Estimates, from a fitted model

For each compound: ML-estimated volume resistivity [μΩ cm]; ML-estimated melting point [K]
Sc2ZnSi2Rh5 37 1926
Ir0.1Pt0.9 17 1894
Na1.75K0.05V6Te6 340 1308
B6Ho 30 2683
TmSi12Ru4 190 1757
ClNi2As2 52 1018
HfAs2 200 1833
Au1.8Pt0.2Pb0.951 51 900
MoCuP2 (#194) 65 1456
Pr7Ca3 75 1000
CeAl1.38Si0.62 90 1694
Cd2Ru 32 1172
Ba2AlNi 110 818
LaIr2As2 110 1886
MnNiP (#216) 130 1361
CsNi 90 672
L12-ordered NiPd3 9 1600
Hf5Si7Pd9 100 1936
Ca3N 14 1193
Hf2CuS4 210 1740
ScMn2As2 (#129) 250 1592